Values estimated by a neural network for possibly hypothetical materials.

HgZnSe2 [Pmc21], Se on Zn's site
functional: ML-HSE06
remark: further charges may be stable
transition level below conduction band (+1/0): 0.70 eV

RbAg$_{3}$S$_{2}$ [C2/m, #12], Cl dopant on a S site (ClS)
functional: ML-DD-RSH-CAM
remark: further charges may be stable
transition level below conduction band (+1/0): 0.16 eV

calcium hafnate [Pnma, #62], Co dopant on a Ca site (CoCa)
functional: ML-r²SCAN with HSE06 band edges
remark: further charges may be stable
transition level below conduction band (+1/0): 4.42 eV

Ag$_{2}$InGaS$_{4}$ [I-4, #82], Cr dopant on a Ga site (CrGa)
functional: ML-HSE06
remark: further charges may be stable
transition level below conduction band (+1/0): 1.32 eV

MgAl$_{2}$Te$_{4}$ [I-4, #82], Te self-interstitial (Te$_{i}$)
functional: ML-r²SCAN+rVV10 with HSE06 band edges
remark: further charges may be stable
transition level below conduction band (+1/0): 2.15 eV

PdHfO$_{4}$ [C2/m, #12], O self-interstitial (O$_{i}$)
functional: ML-HSE06
remark: further charges may be stable
transition level below conduction band (+1/0): 1.95 eV

Li3BS3 [Pnma], Si on B's site
functional: ML-HSE06
remark: further charges may be stable
transition level below conduction band (+1/0): 2.18 eV

strontium orthostannate [Cmce, #64], Cu dopant on a Sn site (CuSn)
functional: ML-r²SCAN with HSE06 band edges
remark: further charges may be stable
transition level below conduction band (+1/0): 3.95 eV

zinc diselenite [Pbcn, #60], Ru dopant on a Zn site (RuZn)
functional: ML-r²SCAN with HSE06 band edges
remark: further charges may be stable
transition level below conduction band (+1/0): 2.20 eV

Rb$_{3}$MgIn$_{5}$Te$_{10}$ [C2, #5], Dy dopant on a Mg site (DyMg)
functional: ML-r²SCAN with HSE06 band edges
remark: further charges may be stable; 4f levels left out
transition level below conduction band (+1/0): 0.17 eV

Ba3AlF9 [Pnma], S on F's site
functional: ML-HSE06
remark: further charges may be stable
transition level below conduction band (+1/0): 5.62 eV

GaAl2As3 [Cc], Cr on Ga's site
functional: ML-HSE06
remark: further charges may be stable
transition level below conduction band (+1/0): 1.77 eV

Cd$_{4}$S$_{3}$Se [P-43m, #215], S-on-Cd antisite (SCd)
functional: ML-r²SCAN+rVV10 with HSE06 band edges
remark: further charges may be stable
transition level below conduction band (+1/0): 1.34 eV

Zr$_{3}$TiGe$_{8}$O$_{16}$ [C2/c, #15], Ga dopant on a Ti site (GaTi)
functional: ML-DD-RSH-CAM
remark: further charges may be stable
transition level below conduction band (+1/0): 2.49 eV

CuBe$_{4}$Zn$_{3}$P$_{5}$ [Imm2, #44], vacancy on the Be sublattice (VBe)
functional: ML-DD-RSH-CAM
remark: further charges may be stable
transition level below conduction band (+1/0): 1.46 eV

Ca2BiAsSe6 [Cmc21], Pb on Bi's site
functional: ML-HSE06
remark: further charges may be stable
transition level below conduction band (+1/0): 1.21 eV